1. hexagonal Sn₅NiFe (#194), (0001) facet: ML-r2SCAN meta-GGA adsorption energy of O by r2SCAN 0.83 eV
2. rhombohedral CeSi₆S₈ (#148), (11-20) facet: ML-RPBE adsorption energy of O by RPBE -0.66 eV
3. trigonal Ti₆CsTe₈ (#147), (10-10) facet: ML-RPBE adsorption energy of COOH by RPBE -1.81 eV
4. monoclinic ScZnCuTe₃ (#8), (11-1) facet: ML-RPBE adsorption energy of N by RPBE 1.32 eV
5. rhombohedral SnTi₉Si₂C₆ (#160), (10-17) facet: an ML model of the study of adsorption in HSE06 (starting from r2SCAN's structures) adsorption energy of H by HSE06 -0.80 eV
6. KNb5ReAsSe7 (P1), (001) surface: ML-RPBE adsorption energy of H by RPBE -0.06 eV
7. La3Sb2P (Fddd), (011) surface: ML-RPBE adsorption energy of H by RPBE 0.15 eV
8. MnNiP2 (Pmc21), (130) surface: an ML model of the study of adsorption in HSE06 (starting from r2SCAN's structures) adsorption energy of H by HSE06 -0.32 eV
9. monoclinic NbLaO₄ (#15), (010) facet: an ML model of the study of adsorption in HSE06 (starting from r2SCAN's structures) adsorption energy of CO by HSE06 -0.26 eV
10. monoclinic AgNi₉Zn₈Mg₃Sr (#8), (010) facet: an ML model of the study of adsorption in HSE06 (starting from r2SCAN's structures) adsorption energy of O by HSE06 -0.78 eV
11. cubic AlTe₂ (#205), (100) facet: ML-RPBE adsorption energy of C by RPBE 4.28 eV
12. Ce5NiS4 (I4/m), (001) surface: ML-RPBE adsorption energy of O by RPBE -1.92 eV
13. Y2IrSn (P21/m), (011) surface: ML-RPBE adsorption energy of N by RPBE -1.02 eV
14. orthorhombic Sn₂In (#61), (001) facet: ML-RPBE adsorption energy of H by RPBE 0.53 eV
15. TiWRh6 (P-6m2), (10-11) surface: ML-BEEF-vdW, on RPBE's structures adsorption energy of CO by BEEF-vdW -1.99 eV
16. triclinic Mn₂AlGe₂Pt₆W (#1), (012) facet: ML-RPBE adsorption energy of CH3 by RPBE 0.45 eV
17. rhombohedral SnPb₄Te₅ (#166), (10-110) facet: an ML model of the study of adsorption in HSE06+D4 (starting from r2SCAN's structures) adsorption energy of F by HSE06+D4 0.51 eV
18. Ti3GeN (Cmcm), (130) surface: ML-r2SCAN meta-GGA adsorption energy of O by r2SCAN -3.02 eV
19. VRuN (P4/nmm), (001) surface: ML-RPBE adsorption energy of H by RPBE -0.03 eV
20. AgMnCrGeTe4 (I-4), (211) surface: an ML model of the study of adsorption in HSE06+D4 (starting from r2SCAN's structures) adsorption energy of O by HSE06+D4 0.56 eV
21. cubic Al₃Ru₄Mo (#229), (111) facet: ML-RPBE adsorption energy of N by RPBE -0.64 eV
22. orthorhombic Sc₆Fe₅ (#71), (100) facet: ML-r2SCAN meta-GGA adsorption energy of N by r2SCAN -2.95 eV
23. cubic NiCo₄Hf (#216), (110) facet: ML-RPBE adsorption energy of H by RPBE -0.62 eV
24. rhombohedral Zn₁₆PdTh₂ (#160), (01-12) facet: an ML model of the study of adsorption in HSE06+D4 (starting from r2SCAN's structures) adsorption energy of S by HSE06+D4 -2.71 eV